Properties predicted by machine learning (not simulated directly):

formula; space group; system; functional; remark; result
SiOH glass (atomic ratio Si:O:H = 67:10:23, density 1.941 g/cm³); -; -; ML-r2SCAN+rVV10; a learned potential made the glass; formation energy E_f -0.21 eV atom⁻¹
As2S3; C2/m; Se on As's site, in the growth that favours it most; ML-r2SCAN+rVV10 with HSE06 band edges; further charges may be stable; formation energy (EF = Eg/2) 0.75 eV